Rough figures, taken from calculations and perturbed at random

With approximate HSE06, we obtain for a single Mg atom replacing Hf as a nearest neighbour of Ta at a site normally held by Hf in monoclinic HfO2 in P21/c a -1/-2 charge-state transition energy above the VBM of 4.75 eV.
Calculations on the O vacancy with the Si-on-Al substitution as its nearest neighbour in α-Al2O3 in R-3c with approximate HSE06 (remark: Si_Al–v_O can rearrange into a lower defect) yield a (-1/-2) level measured from the valence band maximum of 6.47 eV.